# Approximate values from a learned model for real and hypothetical materials

At the ML-r²SCAN+rVV10 level, rhombohedral Sr₄N₂FBr in R-3m shows a shear elastic modulus of 35.2 GPa.
At the ML-DFT (r2SCAN) level, tetragonal HfAuIn₂ in P4/mmm shows a shear elastic modulus of 45.6 GPa.